Rough figures, taken from calculations and perturbed at random

crystal; space group; case; theory; remark; result
aluminum nitride; -; complex of Ca replacing Al and Be replacing Al; approximate HSE06; -; association energy (positive = bound) for neutral defects 0.86 eV
2H-MoS2; P63/mmc; C on S's site next to W on Mo's site; approximate HSE06; -; association energy (positive = bound) for (C_S-W_Mo)^{-1} from C_S^{-1} + W_Mo^{0} -0.22 eV
germanium; -; complex of a P substitutional and a C substitutional; approximate HSE06; -; association energy (positive = bound) for (C_Ge-P_Ge)^{+1} from C_Ge^{0} + P_Ge^{+1} -0.44 eV
alpha-alumina; R-3c; complex of an O vacancy defect and Mg replacing Al; approximate HSE06; -; association energy (positive = bound) for neutral defects 3.77 eV
IGZO; P2/m; complex of a Ga vacancy defect and Li replacing Zn, an ordered alloy; approximate HSE06; "the host may rearrange around Li_Zn–v_Ga(+2); Li_Zn–v_Ga can rearrange into a lower defect; the host may rearrange around v_Ga(0); v_Ga can rearrange into a lower defect"; association energy (positive = bound) for (Li_Zn-Vac_Ga)^{+2} from Li_Zn^{+1} + Vac_Ga^{0} + h⁺ 3.02 eV
β-Ga2O3; C2/m; Cl on O's site next to N on O's site; approximate HSE06; -; association energy (positive = bound) for Fermi energy at the conduction band edge 0.36 eV
monoclinic hafnium oxide; -; complex of Sr replacing Hf and Sr replacing Hf; approximate HSE06; "the host may rearrange around Sr_Hf–Sr_Hf(0); the host may rearrange around Sr_Hf(0)"; association energy (positive = bound) for (Sr_Hf-Sr_Hf)^{0} from Sr_Hf^{0} + Sr_Hf^{0} 1.08 eV
4H-silicon carbide; P6_3mc; complex of Ga replacing Si and B replacing Si; approximate HSE06; -; association energy (positive = bound) for (B_Si-Ga_Si)^{0} from B_Si^{0} + Ga_Si^{0} 0.45 eV
zircon-type ZrSiO4; -; oxygen divacancy; approximate HSE06; -; association energy (positive = bound) for (Vac_O-Vac_O)^{0} from Vac_O^{0} + Vac_O^{0} 0.42 eV
HfZrO4; Pc; La on Hf's site next to W on Hf's site, an ordered alloy; approximate HSE06; -; association energy (positive = bound) for (La_Hf-W_Hf)^{-2} from La_Hf^{-1} + W_Hf^{-1} 0.38 eV
silicon; -; complex of the F interstitial and a Pt substitutional; approximate HSE06; -; association energy (positive = bound) for neutral defects 1.31 eV
magnesium oxide; -; complex of an O vacancy defect and B replacing Mg; approximate HSE06; B_Mg–v_O can rearrange into a lower defect; association energy (positive = bound) for (B_Mg-Vac_O)^{+3} from B_Mg^{+1} + Vac_O^{+2} 0.77 eV